Approximate values from a learned model for real and hypothetical materials (not simulated directly)

ML-r²SCAN predicts that the (110) surface of Fe3Co3N14 (iron cobalt nitride) (space group C2/m, monoclinic) has a work function of 4.57 eV.
an ML model of the study of a defect (r2SCAN, against HSE06's band edges) predicts that potassium in an interstitial position (K_i) in BaCd2O3 (barium cadmium oxide) (space group P-3m1, trigonal) (remark: further charges may be stable) has a defect's formation energy in mid-gap, under the growth that favours it of 2.32 eV.
ML-r²SCAN predicts that intermetallic TaAu4Zn5 (space group P4/mmm, tetragonal) has a formation energy of -0.18 eV per atom.
ML-HSE06+SOC gives the In0.75Ga0.25As/AlAs0.3125Sb0.6875 heterojunction on In0.25Ga0.75As(001) (remark: this method failed a lab check) a hole barrier from the first layer into the second of -0.18 eV.
ML-r2SCAN+rVV10 predicts that K2Hg2PdCl8 (potassium mercury palladium chloride) (space group C2/m, monoclinic) has a bulk modulus of 19.2 GPa.
ML-HSE06 gives RbNbWO6 (rubidium niobium tungsten oxide) (space group R3, rhombohedral) an electronic permittivity of 3.97.
ML-HSE06 on a learned potential's paths gives interstitial calcium diffusion in CaYb2GeO6 (space group R-3, rhombohedral) (ion charge: 2, path: the easiest) a migration barrier of 0.67 eV.
ML-r2SCAN+rVV10 with HSE06 band edges predicts that cubic Lu2Ti2O7(110) grown on monoclinic Ba2ZnO3(001) has a valence offset (film less substrate) of -0.76 eV.
ML-HSE06 predicts that glassy Ge-Si-Ta-O (cation ratio Ge:Si:Ta = 38:32:30) (remark: a learned potential made the glass) has a predicted gap with tail states of 5.12 eV.
ML-RPBE gives the (100) surface of LuGaO3 (lutetium gallium oxide) (space group C2/m, monoclinic) an adsorption energy of OH by RPBE of 2.34 eV.
ML-HSE06 predicts that Sb on Te's site in Cd3BeTe4 (space group I-42m) (remark: further charges may be stable) has a transition level above valence band (+1/0) of 0.11 eV.
ML-r²SCAN predicts that Nb3Ni/ZrO2 (remark: a learned potential made the glass; this method failed a lab check) has an effective work function of 3.95 eV.
ML-r2SCAN+rVV10 predicts that the (001) surface of MgGeI4 (space group Cm, monoclinic) has an ionization energy of 6.02 eV.
ML-r²SCAN gives Cr3W/HfO2, interfacial oxygen 7 nm⁻² (remark: a learned potential made the glass) a unrelaxed work of separation of 2.88 J/m².
ML-HSE06 predicts that AlZnCdAgTe4 (space group I-4, tetragonal) has an electronic permittivity of 7.35.
ML-r2SCAN+rVV10 gives Ni3P2Se6S2 (space group P-3m1, trigonal) (at 300 K) an isotopically pure lattice thermal conductivity of 2.99 W/(m K).